Learned estimates of DFT results for possibly hypothetical materials.

Calculations on Y0.89Ti0.11 metallic glass (mass density 2.058 g cm⁻³) with ML-r2SCAN+rVV10 (remark: a learned potential made the glass) yield a formation energy of 0.17 eV/atom.
Calculations on PbHf0.75Ti0.25O3/KNbO3, coherently strained to (001)-oriented KTaO3 with an ML model of a dielectric-dependent hybrid+SOC (remark: this method failed a lab check) yield a hole barrier from the first layer into the second of 0.84 eV.
With ML-r2SCAN+rVV10, we obtain for In(101)/TaC(001) (rock salt type) (remark: this method failed a lab check) a work of separation of 1.26 J/m².
Calculations on Nb0.56Fe0.33B0.11 metallic glass with ML-r2SCAN (remark: a learned potential made the glass; the modulus is about 15% above a fully relaxed glass's) yield a Young's modulus of 130 GPa.
Calculations on Lu2Zr3V2Ge3O20 (C2/m) with ML-r2SCAN yield a formation energy of -2.92 eV per atom.
With ML-HSE06+SOC, we obtain for InAlAs (31.25% In)/AlAsSb (68.75% Sb), coherently strained to (110)-oriented In0.482Al0.518As (remark: this method failed a lab check) an electron barrier from the first layer into the second of 0.03 eV.
With ML-r2SCAN, we obtain for In on top of a-Al2O3 (remark: a learned potential made the glass; this method failed a lab check) an effective work function of 3.90 eV.
Calculations on Nb2AlC/InGaP2(001) with ML-r2SCAN with HSE06 band edges (remark: this method failed a lab check) yield an electron barrier of 0.62 eV.
Calculations on a-Sr0.68Zr0.32O1.32 with ML-r2SCAN+rVV10 (remark: a learned potential made the glass) yield a density of 4.67 g/cm³.
With ML-r2SCAN with HSE06 band edges, we obtain for an O vacancy in YRhO3 (Pnma) (defect formation energy minimized over growth conditions) (remark: further charges may be stable) a formation energy with Fermi level in mid gap of 2.02 eV.
With ML-r2SCAN+rVV10, we obtain for Im-3m Mo(100) on Fm-3m LaP(100) (remark: this method failed a lab check) a work of separation of 2.81 J/m².
Calculations on strontium in rhodium at 800 K with ML-r2SCAN yield a free energy of segregation to grain boundaries of -1.81 eV.
With ML-r2SCAN+D3, we obtain for a-Se0.51Ge0.35Sb0.14 (remark: a learned potential made the glass) an estimated gap without tail states of 1.39 eV.
Calculations on TlCuZrSe3 (Cmcm) with ML-HSE06 yield an estimated band gap of 0.99 eV.
With ML-HSE06+SOC, we obtain for GaAsP (37.5% P)/AlGaAs (81.25% Al), coherently strained to (001)-oriented GaAs (remark: this method failed a lab check) a hole barrier from the first layer into the second of 0.37 eV.
With ML-r2SCAN+rVV10 with HSE06 band edges, we obtain for single-layer MoSe2 contacted by TiTe2 (remark: this method failed a lab check) an electron barrier of 1.15 eV.
With ML-r2SCAN, we obtain for Pt2NiPd (P4/nmm) a shear modulus of 83 GPa.
Calculations on the (10-10) surface of CsGdW2O8 (P-3m1) with ML-r2SCAN+rVV10 yield an ionization energy of 7.62 eV.
Calculations on the (101) face of Sr2NiN2 (I4/mmm) (from the bulk band edges) with ML-r2SCAN yield an ionization energy of 2.16 eV.
Calculations on Rh and Y on each other's sites in YRhSn (Pnna) (charge: 0) with ML-r2SCAN yield an energy to exchange two nearby atoms of 3.33 eV.
Calculations on the (01-18) surface of CdAlSbS (R3m) with ML-r2SCAN+rVV10 yield a surface energy of 0.65 J/m².
Calculations on amorphous indium aluminum yttrium oxynitride (In0.55Al0.24Y0.21O0.766N0.49) with ML-r2SCAN+rVV10 (remark: a learned potential made the glass) yield a density of 5.73 g/cm³.
With ML-r2SCAN, we obtain for the (110) surface of Ti6AuGa5 (Immm) a work function of 4.12 eV.
With ML-HSE06+SOC, we obtain for In0.8125Ga0.1875As0.1875P0.8125/In0.3125Al0.5625Ga0.125Sb, coherently strained to (110)-oriented InP (remark: this method failed a lab check) a hole barrier from the first layer into the second of -1.11 eV.